Approximate values from a learned model for real and hypothetical materials (not simulated directly):

Sr3As2S6 (space group P21/c), Sr and As on each other's sites, charge: 0 / ML-r2SCAN+rVV10 / close anti-site pair energy 2.5 eV
Ir2TiAl (space group P4/mmm, #123), titanium–aluminum anti-site defect pair, charge: 0 / ML-r2SCAN / close anti-site pair energy 0.4 eV
AgScS2 (space group I-42d, #122), silver–scandium anti-site defect pair, charge: 0 / ML-r2SCAN+rVV10 / close anti-site pair energy 1.2 eV
SnSiO2F4 (space group P-1, #2), silicon–tin anti-site defect pair, charge: 0 / ML-r2SCAN+rVV10 / close anti-site pair energy 2.3 eV
Ba3PoSe2 (space group P-3m1, #164), polonium–barium anti-site defect pair, charge: 0 / ML-r2SCAN+rVV10 / close anti-site pair energy 7.3 eV
Mg4In3Bi (space group Pmma, #51), bismuth–magnesium anti-site defect pair, charge: 0 / ML-r2SCAN / close anti-site pair energy 1.2 eV
HoCrP2 (space group Amm2, #38), chromium–holmium anti-site defect pair, charge: 0 / ML-r2SCAN / close anti-site pair energy 3.0 eV
Nb3N2 (space group C2/m, #12), niobium–nitrogen anti-site defect pair, charge: 0 / ML-r2SCAN / close anti-site pair energy 8.6 eV
GeAu (space group P4/mmm), Au and Ge on each other's sites, charge: 0 / ML-r2SCAN / close anti-site pair energy 0.3 eV
Ca2Sb (space group P4/nmm, #129), calcium–antimony anti-site defect pair, charge: 0 / ML-r2SCAN / close anti-site pair energy 4.6 eV
SnP4O12 (space group C2, #5), tin–phosphorus anti-site defect pair, charge: 0 / ML-r2SCAN / close anti-site pair energy 3.1 eV
Ti3CrCo2 (space group Cmmm, #65), cobalt–chromium anti-site defect pair, charge: 0 / ML-r2SCAN / close anti-site pair energy -0.1 eV
NbCuAg (space group Pnma, #62), copper–niobium anti-site defect pair, charge: 0 / ML-r2SCAN / close anti-site pair energy 1.1 eV
Ge3ZnTe4 (space group I-42m, #121), germanium–zinc anti-site defect pair, charge: 0 / ML-r2SCAN+rVV10 / close anti-site pair energy 0.3 eV
Hf2TaC2Te (space group P63/mmc), C and Hf on each other's sites, charge: 0 / ML-r2SCAN / close anti-site pair energy 10.2 eV
ScSe5 (space group Cmcm), Sc and Se on each other's sites, charge: 0 / ML-r2SCAN / close anti-site pair energy 1.4 eV
Be31CrO32 (space group Cm, #8), beryllium–oxygen anti-site defect pair, charge: 0 / ML-r2SCAN / close anti-site pair energy 7.2 eV
Rh3Ir (space group P-6m2, #187), rhodium–iridium anti-site defect pair, charge: 0 / ML-r2SCAN / close anti-site pair energy -0.2 eV
LaSc(BO3)2 (space group R-3, #148), boron–oxygen anti-site defect pair, charge: 0 / ML-r2SCAN / close anti-site pair energy 8.5 eV
Co6Ir (space group Fm-3m, #225), iridium–cobalt anti-site defect pair, charge: 0 / ML-r2SCAN / close anti-site pair energy 0.0 eV
PtTi2O6 (space group C2/m), Pt and Ti on each other's sites, charge: 0 / ML-r2SCAN / close anti-site pair energy 0.1 eV
HgBe3O4 (space group Pna21, #33), mercury–oxygen anti-site defect pair, charge: 0 / ML-r2SCAN+rVV10 / close anti-site pair energy 8.2 eV
ZrIrSc (space group P-62c, #190), iridium–scandium anti-site defect pair, charge: 0 / ML-r2SCAN / close anti-site pair energy 2.7 eV
MgGeO3 (space group R-3, #148), germanium–magnesium anti-site defect pair, charge: 0 / ML-r2SCAN / close anti-site pair energy 2.3 eV
Zn2CO4 (space group Pnma, #62), carbon–zinc anti-site defect pair, charge: 0 / ML-r2SCAN / close anti-site pair energy 4.8 eV
ScFeO3 (space group P1), Fe and Sc on each other's sites, charge: 0 / ML-r2SCAN+U / close anti-site pair energy 0.5 eV
Co3Ga (space group P63/mmc, #194), cobalt–gallium anti-site defect pair, charge: 0 / ML-r2SCAN / close anti-site pair energy 0.3 eV
Rb2Au3 (space group Immm, #71), gold–rubidium anti-site defect pair, charge: 0 / ML-r2SCAN / close anti-site pair energy 2.3 eV
ordered ScGa0.25Al0.75 (space group Pmmm, #47), aluminum–gallium anti-site defect pair, charge: 0 / ML-r2SCAN / close anti-site pair energy 0.0 eV
SrCaSi (space group Pnma, #62), calcium–strontium anti-site defect pair, charge: 0 / ML-r2SCAN / close anti-site pair energy 0.3 eV
Y4CPS2 (space group P2/m, #10), phosphorus–yttrium anti-site defect pair, charge: 0 / ML-r2SCAN / close anti-site pair energy 9.1 eV
Rh4IrPt7 (space group P-3m1, #164), platinum–rhodium anti-site defect pair, charge: 0 / ML-r2SCAN / close anti-site pair energy -0.1 eV